Machine-learning estimates, not calculations

| Formula | Theory | Remark | Work of interfacial separation [J/m2] |
|---|---|---|---|
| ZrNi3(10-11) (P6_3/mmc) deposited on YCuS2(100) (Pnma) | ML-predicted r2SCAN+rVV10 | this method failed a lab check: work of separation | 2.1 |
| PbSe(111) (Fm-3m) deposited on BaMg2P2(0001) (P-3m1) | ML-predicted r2SCAN+rVV10 | - | 0.8 |
| P6/mmm CoSn(20-21) on P63/mmc Hf(10-11) | ML-predicted r2SCAN+rVV10 | - | 3.5 |
| LuMg(111) (Pm-3m) deposited on Pa(101) (I4/mmm) | ML-predicted r2SCAN+rVV10 | - | 3.2 |
| Sr2Nb5O9(001) (P4/mmm) deposited on K2MgH4(001) (I4/mmm) | ML-predicted r2SCAN+rVV10 | this method failed a lab check: work of separation | 1.6 |
| V2GaC(0001) (P6_3/mmc) deposited on FeAl3Si2(001) (Pbcn) | ML-predicted r2SCAN+rVV10 | - | 4.2 |
| La3TaO7(100) (Cmcm) deposited on AlP(100) (F-43m) | ML-predicted r2SCAN+rVV10 | - | 1.9 |
| P63/mmc Co(10-11) on F-43m GaSb(110) | ML-predicted r2SCAN+rVV10 | this method failed a lab check: work of separation | 2.1 |